At the ML-DD-RSH-CAM level, the O_N defect in orthorhombic VCa3N3 (space group Cmcm) (remark: further charges may be stable) shows a charge-state transition level (+1/0) referenced to the VBM of 1.31 eV.
According to ML-r2SCAN, K3LaC18F22 (space group P21) (remark: without LO-TO splitting) has a highest-frequency Γ mode without LO–TO splitting of 1728 1/cm.
At the ML-r2SCAN level, tetragonal BiCs2H (space group I4mm) shows a predicted energy gap of 0.89 eV.
At the ML-r2SCAN level, monoclinic Er2GeO5 (space group C2/c) shows an optical dielectric constant of 3.44.
According to ML-HSE06, triclinic Ti3Hf12CuPb16O48 (space group P1) has a predicted energy gap of 2.19 eV.
According to ML-r2SCAN, a tetragonal La8Si5Bi(100) slab (space group I-4) has a surface energy of 0.90 J/m2.
At the ML-r2SCAN level, cubic La23Th6 (space group Fm-3m) shows an E_f of 0.02 eV/atom.
At the ML-r2SCAN+rVV10 with HSE06 band edges level, CaS(100) with a GdSb(100) overlayer (remark: this method failed a lab check; 4f levels left out) shows a barrier height ΦBn of 1.15 eV.
At the ML-r2SCAN level, a monoclinic CrYOSe2(111) slab (space group C2/m) shows a work function Φ of 4.70 eV.
At the ML-r2SCAN+rVV10 with HSE06 band edges level, Sc2Te3(001) with a Nb5Te4(100) overlayer (remark: this method failed a lab check) shows a barrier height ΦBn of 0.24 eV.
According to ML-r2SCAN, In solute in Pt at 700 K has a grain-boundary segregation free energy ΔG_seg of -0.17 eV.
According to ML-r2SCAN+rVV10, monoclinic IrBaSb (space group Pc) has an E_f of -0.73 eV/atom.
According to ML-r2SCAN+rVV10, triclinic InAl7P8Se24O8 (space group P-1) (remark: without LO-TO splitting) has a highest-frequency Γ mode without LO–TO splitting of 1008 1/cm.
At the ML-r2SCAN level, Pr2(TeO4)3 (space group C2/c) shows a static dielectric constant ε0 of 11.7.
According to ML-r2SCAN, a monoclinic Rb4Mo2O6S2·3H2O(001) slab (space group C2/c) (from the bulk band edges) has an E_vac − E_VBM of 5.97 eV.
According to ML-HSE06, a monoclinic Cu12CaSr5Si6Se24(110) slab (space group C2) (from the bulk band edges) has an E_vac − E_VBM of 5.24 eV.
At the ML-r2SCAN level, FrKCaH4 (space group I4mm) shows an electron band mass of 0.67 m_e.
According to ML-HSE06, Si on Ga's site in GaAs (space group F-43m) (remark: further charges may be stable) has a charge-state transition level (+1/0) referenced to the VBM of 1.37 eV.
According to ML-HSE06, monoclinic EuCoGeO4·H2O (space group P21/c) has a predicted energy gap of 1.88 eV.
According to ML-r2SCAN, the (100) surface of LiNiIn4 (space group I4/mcm) has a work function Φ of 3.82 eV.
According to ML-r2SCAN, Si(111) with a Ti3Pt5 overlayer, with C segregated at the interface has an interfacial energy γ of 0.60 J/m2.
At the ML-r2SCAN+rVV10 level, NiAl(110)/TiSi-terminated Ti5Si3(0001) (remark: this method failed a lab check) shows an interfacial cleavage energy of 3.01 J/m2.
At the ML-HSE06 level, a monoclinic CuSrF4(11-1) slab (space group P21/c) (from the bulk band edges) shows an E_vac − E_VBM of 8.43 eV.
According to ML-r2SCAN+rVV10, Cu(001)/La2SiO5(−101) (remark: this method failed a lab check) has an interfacial cleavage energy of 0.99 J/m2.